B4Fe2Mo (space group Immm, #71), single Fe ↔ Mo site swap, charge: 0 by ML-DFT (r2SCAN) → total energy change on exchanging the positions of two nearby atoms 1.51 eV
ZnSiAs2 (zinc silicon arsenide) (space group C222, #21), T = 300 K by ML-r²SCAN+rVV10 → lattice thermal conductivity κ_pure of isotopically pure material 21.4 W/m·K
Zr32Al8Pd7Ru (space group P21/m) by ML-DFT (r2SCAN) → intraband plasma frequency 1.82 eV
(102)-oriented Ga2IrLa6Lu surface (space group P4/mmm, #123) by ML-DFT (r2SCAN) → surface energy 0.83 J m⁻²
glassy (Bi0.72La0.28)2O3 by ML-r²SCAN+rVV10 (remark: a learned potential made the glass) → mass density 7.58 g/cm3
Zn4Te3Se (space group P-43m), interstitial H by an ML model of the study of a defect (r²SCAN+rVV10, against HSE06's band edges) (remark: further charges may be stable) → defect formation energy for a midgap Fermi level, minimized over the allowed atomic chemical potentials 2.13 eV
KBrF4 (potassium tetrafluorobromate) (space group I4/mcm, #140) by ML-hybrid DFT (HSE06) → predicted energy gap 5.17 eV
Hf5Sc15In12Fe10Pt8 (space group P4/mmm) by ML-DFT (r2SCAN) → predicted energy gap 0.00 eV